Surrogate-model predictions

Calculations on a nearest-neighbor pair of substitutional Na on the Cu sublattice and La on the Cu site in cuprite Cu2O with ML-estimated HSE06 yield an equilibrium binding energy at the valence band's top of 0.25 eV.